Estimates, from a fitted model

For each compound: ML-estimated elastic constant C11 [GPa]; ML-estimated atomic volume [Å³]; ML-estimated total thermal conductivity [W/mK]; ML-estimated Debye temperature [K]; ML-estimated indentation hardness [GPa]
Ca2TaZn22 | 160, 15.9, 25.1, 347, 5.4
YRu | 190, 19.6, 69, 284, 2.2
Ho₂La₃Al₁₉Sn₂ | 130, 21, 22.7, 363, 4.1
Ho1.6Dy0.4Ti2O7 | 340, 11.8, 1.66, 517, 11
Mg(PO₃)₂ | 160, 11.6, 5.5, 616, 7.4
Ni₀.₉₉Nb₀.₀₁O | 320, 9.1, 23.5, 594, 5.8
BNO₄ (I-4, no. 82) | 51, 11.2, 7.3, 381, 2.0
Ba0.08Mn0.6808Ga1.99Fe0.18Co0.0592O4 (Fd-3m) | 240, 11.0, 4.70, 504, 10
Ho₂SF₄ | 180, 14.1, 2.29, 350, 4.8
Ga₀.₈Se₆.₂₇S₀.₀₅W₀.₈₈ | 41, 26, 1.23, 163, 1.3
Ag₀.₀₉Cu₀.₀₉HfSe₂ | 110, 24, 1.19, 203, 3.1
Hf₀.₅₇V₀.₄₃ | 140, 18.8, 8.3, 184, 3.7
Ba₀.₉Sr₀.₁FeO₂.₆₂ | 180, 14.3, 3.09, 389, 6.2
NiB₂N₄ | 250, 9.1, 15.6, 674, 13
Li0.17Mg5.83 | 60, 23, 115, 402, 0.53
ordered K₀.₅Cs₀.₅Cl | 38, 35, 1.38, 176, 0.15
Tm₄InNi (F-43m, no. 216) | 100, 25, 5.3, 207, 3.4
MnH₃F₅ | 50, 10.5, 1.96, 332, 1.1
Fe₀.₂₇Ir₀.₇₃ | 420, 13.6, 33.4, 375, 3.4
MnSc₂O₄ | 230, 12.1, 7.3, 576, 9
MgZr₂F₁₀ | 170, 14.3, 3.71, 446, 5.0
Y₀.₄₂La₀.₅₈ScO₃ | 300, 13.0, 2.88, 546, 9
P₀.₃Dy₀.₇ (P6₃/mmc, no. 194) | 130, 25, 2.52, 255, 3.5
HoNi₄B₂RuPt₆ | 310, 13.3, 17.4, 293, 5.8